Formula & Space group & Method & Remark & Result \\
\hline
glassy Se-Te-Ga (39 at.% Te and 13 at.% Ga, balance Se) & - & ML-r2SCAN+rVV10 & a learned potential made the glass & formation energy -0.11 eV/atom \\
Ba3Fe9Ni3Ag2Ge10 & C2/m & ML-r2SCAN+rVV10, quasi-harmonic to first order & - & mean linear thermal expansion at 300 K by r2SCAN 13.8 10⁻⁶/K \\
TaMnCoGa & F-43m, no. 216 & ML-r2SCAN & - & shear modulus 134 GPa \\
In0.375Al0.5Ga0.125N/In0.125Al0.4375Ga0.4375N on AlN(0001) & - & ML-HSE06 + spin-orbit coupling & this method failed a lab check & hole barrier from the first layer into the second 0.32 eV \\
GaN (10-10) with a CoIn3 overlayer & - & ML-r2SCAN & - & interface energy 1.34 J/m² \\
crystalline Ru3ZrN4 gate on HfO2 & - & ML-r2SCAN & a learned potential made the glass; this method failed a lab check & effective work function 4.03 eV \\
Y2SnAs & Cmcm, no. 63 & ML-r2SCAN+rVV10 & - & shear modulus 45.8 GPa \\
CaInBSiO6 & C2, no. 5 & ML-r2SCAN & - & static dielectric constant 9.6 \\